Calculated results with some random noise added

approximate HSE06 predicts that Li on the Al site complexed with O on the N site in wurtzite AlN has a binding energy Eb (Li_{Al}^2- + O_{N}^1+ ⇌ (Li_{Al}–O_{N})^1-, isolated defects minus complex) of 2.25 eV.